cubic La$_{6}$SnBi$_{3}$Pt$_{6}$ in F-43m
functional: ML-DFT-r2SCAN
heat of formation: -1.2 eV/atom

orthorhombic Ti$_{12}$MoSn$_{3}$ in Pmmm
functional: ML-DFT-r2SCAN
electron-phonon resistivity at 300 K: 168 uOhm cm